Estimates for ideal, clean interfaces

Within surrogate r2SCAN+rVV10, the Na (110)–rock salt-structured CaO (001) interface (remark: this method failed a lab check: a work of adhesion's change between two substrates) is found to have an interfacial cleavage energy of 0.29 J m-2.
Within surrogate r2SCAN+rVV10, SnSe (100) (Pnma) on a Li₂CeP₂ (0001) substrate is found to have a work of separation (WoS) of 0.44 J m-2.
Hf₂S (101̄2) on a Nb₅B₆ (010) substrate was studied in surrogate r2SCAN+rVV10, where its work of separation (WoS) equals 4.53 J m-2.
Li₂Te (111) on a Cu₂HgSiSe₄ (010) substrate was studied in surrogate r2SCAN+rVV10, where its work of separation (WoS) equals 0.35 J m-2.
Within surrogate r2SCAN+rVV10, LaSn₃ (110) on a MoP (0001) substrate is found to have a work of separation (WoS) of 3.29 J m-2.
PdGa (100) on a Ta₃Al₂C (100) substrate was studied in surrogate r2SCAN+rVV10, where its work of separation (WoS) equals 3.34 J m-2.
Within surrogate r2SCAN+rVV10, BaAgP (101̄0) on a HgCdTe₂ (001) [zincblende (100)] substrate is found to have a work of separation (WoS) of 0.67 J m-2.
Within surrogate r2SCAN+rVV10, Cmc21 Cs2Se3(010) on P21/c ZnAs2(100) is found to have a work of separation (WoS) of 0.45 J m-2.
Within surrogate r2SCAN+rVV10, Pd₂B (101) on a PrAlO₃ (101̄4) substrate (remark: this method failed a lab check: work of separation) is found to have a work of separation (WoS) of 1.15 J m-2.
Within surrogate r2SCAN+rVV10, Pm-3m TbZn(111) on P63/mmc Cr2AlC(0001) is found to have a work of separation (WoS) of 3.67 J m-2.
ZrNi₃ (101̄0) on a Pt (111) substrate was studied in surrogate r2SCAN+rVV10, where its work of separation (WoS) equals 4.65 J m-2.
Pd₃Sn (100) on a ThRh₃ (100) substrate was studied in surrogate r2SCAN+rVV10, where its work of separation (WoS) equals 4.43 J m-2.
RbI (100) on a cubic LaAlO₃ (110) substrate was studied in surrogate r2SCAN+rVV10, where its work of separation (WoS) equals 0.33 J m-2.
Pm-3m TiRe(100) on P63/mmc WS2(0001) was studied in surrogate r2SCAN+rVV10 (remark: this method failed a lab check: work of separation), where its work of separation (WoS) equals 1.57 J m-2.
Within surrogate r2SCAN+rVV10, PdGe (011) on a V₃B₄ (001) substrate is found to have a work of separation (WoS) of 2.96 J m-2.
Within surrogate r2SCAN+rVV10, Fd-3m LaNi2(100) on P42/mnm IrO2(110) is found to have a work of separation (WoS) of 3.73 J m-2.
P4/mcc NbTe4(110) on R-3m CuRhO2(10-14) was studied in surrogate r2SCAN+rVV10 (remark: this method failed a lab check: work of separation), where its work of separation (WoS) equals 0.92 J m-2.
Pm-3m ScAl3(100) on P63/mcm Zr5Al3C(10-10) was studied in surrogate r2SCAN+rVV10, where its work of separation (WoS) equals 3.21 J m-2.
Within surrogate r2SCAN+rVV10, HfMo₂ (111) on a Mo (111) substrate is found to have a work of separation (WoS) of 5.38 J m-2.
Within surrogate r2SCAN+rVV10, Pt (111) on a Rb₂O (110) substrate (remark: this method failed a lab check: work of separation) is found to have a work of separation (WoS) of 1.28 J m-2.
Within surrogate r2SCAN+rVV10, Pt (110) on a Th (100) substrate is found to have a work of separation (WoS) of 5.79 J m-2.
Within surrogate r2SCAN+rVV10, AlB₂ (0001) on a V₅Si₃ (101) substrate is found to have a work of separation (WoS) of 3.92 J m-2.
SrNbO₃ (100) on a BiInO₃ (100) substrate was studied in surrogate r2SCAN+rVV10 (remark: this method failed a lab check: work of separation), where its work of separation (WoS) equals 3 J m-2.
Within surrogate r2SCAN+rVV10, Bi (0001) on a SnF₄ (001) substrate (remark: this method failed a lab check: work of separation) is found to have a work of separation (WoS) of 0.35 J m-2.
P42/nmc Nb4O5(100) on Fd-3m PrPt2(110) was studied in surrogate r2SCAN+rVV10, where its work of separation (WoS) equals 3.4 J m-2.
Within surrogate r2SCAN+rVV10, Pt₂Te₃ (0001) on a WSi₂ (110) substrate is found to have a work of separation (WoS) of 1.19 J m-2.
InTe (100) on a Zr (0001) substrate was studied in surrogate r2SCAN+rVV10, where its work of separation (WoS) equals 2.38 J m-2.
SrHg (110) on a Ti₅Se₄ (100) substrate was studied in surrogate r2SCAN+rVV10, where its work of separation (WoS) equals 1.01 J m-2.
Within surrogate r2SCAN+rVV10, Na₄OI₂ (001) on a TeO₂ (101) substrate is found to have a work of separation (WoS) of 0.43 J m-2.
Fm-3m Al(111) on Pm-3m ErMg(100) was studied in surrogate r2SCAN+rVV10, where its work of separation (WoS) equals 2.47 J m-2.
V₂AlC (0001) on a rhombohedral Al₂O₃ (011̄2) substrate was studied in surrogate r2SCAN+rVV10 (remark: this method failed a lab check: work of separation), where its work of separation (WoS) equals 2.36 J m-2.
Within surrogate r2SCAN+rVV10, TeO₃ (101̄1) on a MgSb₂O₆ (001) substrate is found to have a work of separation (WoS) of 1.89 J m-2.